Formula & Space group & Theory & Hydrostatic bulk modulus [GPa] \\
\hline
monoclinic Rh2Sc & C2/m, monoclinic & ML-r2SCAN & 184 \\
tetragonal GaIrTiNb & I-4m2, tetragonal & ML-r2SCAN & 204 \\
trigonal Sn2Na2Ge5Se3S12 & P31m, trigonal & ML-r2SCAN+rVV10 & 22 \\
tetragonal PdRh2Hf & P4/mmm, tetragonal & ML-r2SCAN & 224 \\